Please note that all values here are machine-learned estimates of the indicated method's results, not actual calculations or measurements. Some random noise has been added.

For the Pd-Na pair (Pd_i–Na_i) in tetragonal SrTiO3 (I4/mcm), we find the surrogate HSE06 binding energy E_b (neutral defects, positive if bound) to be 1.1 eV.
[surrogate HSE06] The association energy (neutral pair from neutral constituents, isolated defects minus complex) for a Pd–Sb defect pair (Pd_i–Sb_O) in theta-Al2O3 is 3.8 eV.
Our surrogate HSE06 estimate of the pairing energy (energy cost of separating the pair) for neutral pair from neutral constituents for a complex of a Ru substitutional on La and an interstitial Au atom in A-La2O3 is about 2.4 eV.
When Pt on B's site next to interstitial Li in h-BN (P63/mmc) is treated with surrogate HSE06, the binding energy (positive if they attract) (between neutral defects) is 2.37 eV.
The surrogate HSE06 number for the association energy for neutral defects (positive = bound) of zirconium in an interstitial position complexed with sulfur at the oxygen position in rutile GeO$_{2}$ (P4$_{2}$/mnm, tetragonal) is about 0.1 eV.
Based on surrogate HSE06, the pairing energy (neutral defects, energy cost of separating the pair) for hafnium in an interstitial position next to a silicon-for-oxygen substitution in ceria (CeO2) is estimated at 0.9 eV.
In surrogate HSE06, the pair dissociation energy (energy needed to split the neutral pair into isolated neutral defects) associated with the first-neighbour pair formed by an added Ta atom on top of the layer and the Br_S substitutional defect in 1L WS2 is 2.5 eV.
With surrogate HSE06, the E_bind (positive means attraction) for neutral defects for Ba on Si's site next to interstitial Ni in 3C-SiC (F-43m) is 2.1 eV.
